Surrogate-model predictions

## film of In (001) [I4/mmm] on SrSn (111) [Cmcm]
ML-predicted r2SCAN+rVV10 results
work of separation: 1.01 J/m²

## interface between Al (001) and In₂O₃ (0001) (corundum type)
ML-predicted r2SCAN+rVV10 results
remark: this method failed a lab check: a work of adhesion's change between two substrates
work of separation: 2.4 J/m²

## film of BaSiF₆ (11-20) [R-3m] on CaMg₂Bi₂ (0001) [P-3m1]
ML-predicted r2SCAN+rVV10 results
work of separation: 0.51 J/m²

## film of MoP (10-11) [P-6m2] on Dy (0001) [P6₃/mmc]
ML-predicted r2SCAN+rVV10 results
work of separation: 3.67 J/m²